Estimates for ideal, clean interfaces

estimated r2SCAN+rVV10 predicts that TiAl(101) (P4/mmm) deposited on BaAg₅(0001) (P6/mmm) has an ideal work of separation (W_sep) of 2.61 J/m2.